Estimates, from a fitted model

# ML-estimated elastic stiffness constant C12 [GPa]; ML-estimated melting point [K]
Be2Ca3S5 is 40.3 1737
Ag0.82Ge0.18 is 83 892
KCaF₃ is 22.8 1409
CaIr2Rh3 is 146 1955
GeC is 114 2030
Fe₀.₉₈Mn₀.₀₂O₂H₂ is 42.2 842
Yb4Te5 is 12.7 1765
TiC₂ is 136 2532
Fm-3m Cd₂Ge is 38.3 719
HfO is 146 2887
Mg₀.₈₅Ba₀.₁₅F₂ is 53 1288
YbFe is 35.9 1126
I4/mmm TaSn₃ is 78 1219
Mg₀.₇₄Mn₀.₂₆O₂H₂ is 47.2 904
Rb₂AgBiI₆ is 15.1 752
Si3Bi5.7Te1.3 is 29.4 701